Neural-network predictions for materials that may not exist (not first-principles results).

Calculations on the La(001)–AlN(10−10) (wurtzite structure) interface with ML-r2SCAN+rVV10 with HSE06 band edges yield an n-type Schottky barrier height of 2.44 eV.
With ML-r2SCAN+rVV10 with HSE06 band edges, we obtain for the Ag(111)–SrF2(111) (fluorite structure) interface an n-type Schottky barrier height of 3.66 eV.
Calculations on the CuPd(110)–LiCl(001) (rock salt structure) interface with ML-r2SCAN+rVV10 with HSE06 band edges yield an n-type Schottky barrier height of 4.14 eV.
Calculations on the V(110)–ScPO4(100) (zircon structure) interface with ML-r2SCAN+rVV10 with HSE06 band edges yield an n-type Schottky barrier height of 1.91 eV.
With ML-r2SCAN+rVV10 with HSE06 band edges, we obtain for the Pb(111)–CaWO4(112) (scheelite structure) interface an n-type Schottky barrier height of 1.12 eV.
Calculations on the Ta(110)–NaCl(110) (rock salt structure) interface with ML-r2SCAN+rVV10 with HSE06 band edges yield an n-type Schottky barrier height of 1.73 eV.
With ML-r2SCAN+rVV10 with HSE06 band edges, we obtain for the Ga(010)–HfO2(110) (polar orthorhombic hafnia structure) interface an n-type Schottky barrier height of 2.34 eV.
With ML-r2SCAN+rVV10 with HSE06 band edges, we obtain for the CuPd(110)–SrHfO3(001) (orthorhombic perovskite structure) interface an n-type Schottky barrier height of 2.55 eV.